Learned estimates of DFT results for real and hypothetical materials (not simulated directly):

When a P self-interstitial in chalcopyrite CdP<sub>2</sub>Si (in the growth environment that most promotes this defect) is calculated with ML-r²SCAN+rVV10 with HSE06 band edges (remark: further charges may be stable), the defect formation enthalpy with the Fermi energy at midgap is 2.93 eV.
We ran ML-r²SCAN with HSE06 band edges on a H interstitial defect in orthorhombic Ge<sub>7</sub>O<sub>16</sub>Ti [Immm] (in the growth environment that most promotes this defect) (remark: further charges may be stable) and found that its defect formation enthalpy with the Fermi energy at midgap is 0.15 eV.
We ran ML-r²SCAN with HSE06 band edges on an Al-on-Mg substitution in rhombohedral MgO<sub>3</sub>Ti [R-3] (in the growth environment that most promotes this defect) (remark: further charges may be stable) and found that its defect formation enthalpy with the Fermi energy at midgap is -1.13 eV.
When a C-on-P substitution in monoclinic P<sub>2</sub>Zn [P2<sub>1</sub>/c] (in the growth environment that most promotes this defect) is calculated with ML-r²SCAN with HSE06 band edges (remark: further charges may be stable), the defect formation enthalpy with the Fermi energy at midgap is 1.81 eV.
When H on S's site in Ag7TaS6 [Pc] (in the growth that favours it most) is calculated with ML-r²SCAN with HSE06 band edges (remark: further charges may be stable), the defect formation enthalpy with the Fermi energy at midgap is 1.39 eV.
We ran ML-r²SCAN+rVV10 with HSE06 band edges on a Nb-site vacancy in orthorhombic Nb<sub>2</sub>SbSe<sub>10</sub> [P2<sub>1</sub>2<sub>1</sub>2] (in the growth environment that most promotes this defect) (remark: further charges may be stable) and found that its defect formation enthalpy with the Fermi energy at midgap is 1.48 eV.
We ran ML-r²SCAN+rVV10 with HSE06 band edges on an Al-on-Mg substitution in tetragonal HgMg<sub>2</sub>Se<sub>4</sub>Zn [I-42m] (in the growth environment that most promotes this defect) (remark: further charges may be stable) and found that its defect formation enthalpy with the Fermi energy at midgap is -0.22 eV.
We ran ML-r²SCAN with HSE06 band edges on a H interstitial defect in trirutile O<sub>6</sub>Ta<sub>2</sub>Zn (in the growth environment that most promotes this defect) (remark: further charges may be stable) and found that its defect formation enthalpy with the Fermi energy at midgap is 0.08 eV.